Estimated by a model fitted to DFT

C15 YRh2(100)/hexagonal MoC(10-10) interface by ML-estimated r2SCAN+rVV10 => ideal work of separation 4.11 J m⁻²
Fm-3m Ir2P(100) on P63/mmc Ta4AlC3(0001) by ML-estimated r2SCAN+rVV10 => ideal work of separation 6.67 J m⁻²
antiperovskite Ti3AlN(100)/cubic CdS(100) interface by ML-estimated r2SCAN+rVV10 (remark: this method failed a lab check: work of separation) => ideal work of separation 2.42 J m⁻²
cubic TiIr3(111)/tetragonal InPS4(100) interface by ML-estimated r2SCAN+rVV10 (remark: this method failed a lab check: work of separation) => ideal work of separation 1.9 J m⁻²